Properties predicted by machine learning for materials that may not exist (not calculations)

ML-r2SCAN predicts that the (010) surface of K2Ge2Sb2Se5S (Pc) has an ionization energy of 4.82 eV. ML-PBEsol gives Sc4V2Al3C3 (C2/c, No. 15) a bulk modulus of 121 GPa. ML-r²SCAN+U+rVV10 gives the (010) surface of SrV2O6 (P-1) an ionization energy of 7.40 eV. ML-r2SCAN gives Ba2CaTa2SbF21 (P3m1, No. 156) (remark: without LO-TO splitting) a highest zone-center phonon of 694 cm⁻¹. ML-HSE06 gives RaTi2O5 (Cm, No. 8) (remark: without LO-TO splitting) a highest zone-center phonon of 838 cm⁻¹. ML-r2SCAN gives the (103) surface of TlCu2NbO4 (I4/mcm) an ionization energy of 4.87 eV. ML-r2SCAN gives a (011)-oriented surface of FeB-type ZrGe a work function of 3.69 eV. ML-r2SCAN gives Gd7Pt2As2 (Imm2, No. 44) a formation energy of -1.11 eV per atom.